A fitted model's guesses for materials that may not exist:

formula; space group; functional; stiffness matrix element C33 [GPa]
Co1 O6 Sb1 Sr2; C2/m, No. 12; ML-r2SCAN+U; 281
Os2Rh3; I4/mmm; ML-r²SCAN; 535
C3 Ga2 Hf5; R3̄m, No. 166; ML-r²SCAN; 297
Cu6 Ni1 Pt1; P4/mmm, No. 123; ML-r²SCAN; 217
LaGa7CoPt14; C2; ML-r²SCAN; 260
Li1 O2 V1; R3m, No. 160; ML-r²SCAN; 228
Ag4CdP12; P21/c; ML-r²SCAN; 110
Ca4 N2 P1; Cmcm, No. 63; ML-r²SCAN; 113
Ta2IrAl3; P63/mmc; ML-r²SCAN; 384
Bi1 Sr1 Y1; I4/mmm, No. 139; ML-r2SCAN+rVV10; 79
Ba9Be3NiSnB2O21; Cc; ML-r²SCAN; 135
La3Al11Tc4Ge10; P1; ML-r²SCAN; 214
F2 O8 Sr3 Tl6 U1; Pnma, No. 62; ML-r²SCAN; 57
Ti3Zn2Al4; C2/m; ML-r²SCAN; 232
Fe2 La2 Si3; C2/m, No. 12; ML-r²SCAN; 141
Ga1 Sc2 Si1; P2₁/m, No. 11; ML-r²SCAN; 169
C2 Co2 Hf3 N3; I4/mmm, No. 139; ML-r²SCAN; 511
Al7 Gd8 In1 O24; P1̄, No. 2; ML-r²SCAN; 359
ScTaPt2Sn2; Pmn21; ML-r²SCAN; 232
Hf4 Ir2 Mn1; R3̄m, No. 166; ML-r²SCAN; 259
Li1 Sn2 Te3; Immm, No. 71; ML-r2SCAN+rVV10; 76
Sr7Lu4Hf2Pb3N8; P321; ML-r²SCAN; 108
In2 S1 Sn1 Ti4; P6̄m2, No. 187; ML-r²SCAN; 169
Al5 Ba4 Ga1 Y1; P6̄m2, No. 187; ML-r²SCAN; 65
Ca1 Mn1 V1; I4mm, No. 107; ML-r²SCAN; 74
C₁₆H₁₂Cl₂TcN₈; P1̄, No. 2; ML-r2SCAN+rVV10; 22
C3 Ni1 Ti4; P6₃/mmc, No. 194; ML-r²SCAN; 376
Fe8 Ge4 Nd1 Sn3; P3m1, No. 156; ML-r²SCAN; 186
Al8 Ca3 Cu12 O19; I4/mmm, No. 139; ML-r²SCAN; 296
Ba3 O6 Rh1 Sr1; R3̄c, No. 167; ML-r²SCAN; 193
La1 O2 Te1 Y1; I4mm, No. 107; ML-r²SCAN; 112
Ba3AlAs3; Pnma; ML-r²SCAN; 61